Estimates for ideal, clean interfaces

compound	method	remark	ideal work of separation (W_sep) [J m-2]
orthorhombic SiSe2(110)/orthorhombic AgCuS(110) interface	ML-r2SCAN+rVV10	-	0.43
α-Pa(110)/tetragonal FePd(101) interface	ML-r2SCAN+rVV10	-	3.95
tetragonal Ta2Si(101)/orthorhombic In4Se3(010) interface	ML-r2SCAN+rVV10	this method failed a lab check: work of separation	1.57
Fm-3m Cu(110) on R3c Ag3AsSe3(11-20)	ML-r2SCAN+rVV10	this method failed a lab check: work of separation	1.84
P6222 NbSi2(0001) on Pm-3m ZrRh3(111)	ML-r2SCAN+rVV10	-	4.99
monoclinic LuNbO4(010)/thortveitite-type In2Si2O7(010) interface	ML-r2SCAN+rVV10	-	0.82
P63/m Sr3GaN3(0001) on Fm-3m CdF2(111)	ML-r2SCAN+rVV10	-	1.5
rhombohedral RbYS2(10-14)/cubic SrF2(110) interface	ML-r2SCAN+rVV10	-	0.8
rock-salt HgPo(100)/cubic Rb2TeCl6(100) interface	ML-r2SCAN+rVV10	this method failed a lab check: work of separation	0.23
tetragonal CrO2(100)/bcc Ta(110) interface	ML-r2SCAN+rVV10	-	3.93
hexagonal Sm(0001)/zinc-blende ZnTe(110) interface	ML-r2SCAN+rVV10	this method failed a lab check: work of separation	1.6
SiO2(101) [P41212]/rhombohedral ZnPdF6(0001) interface	ML-r2SCAN+rVV10	-	1.4